Estimates, from a fitted model

For each compound: ML-estimated fundamental gap [electronvolts]; ML-estimated formation enthalpy per atom [eV/atom]; ML-estimated Debye temperature [K]; ML-estimated melting point T_m [K]; ML-estimated total thermal conductivity [W/(m K)]
Sr2RuO3F2 = 1.09, -2.8, 370, 1700, 2.86
PtLi2Cl4 (No. 64) = 2.23, -1.4, 200, 680, 1.20
Sr3B2Sb4 = 0.99, -0.55, 210, 1200, 2.27
Cs3Sb0.9As0.1O3 = 3.36, -1.7, 150, 920, 0.59
Cu2Ga3Se2S5 = 1.62, -0.71, 290, 1200, 2.37
EuHfS3 = 1.22, -2.1, 270, 1800, 1.50
GdCaTe3 = 0.94, -1.6, 180, 1500, 0.98
AgNa3C4S4N4 = 3.76, -0.17, 210, 530, 1.32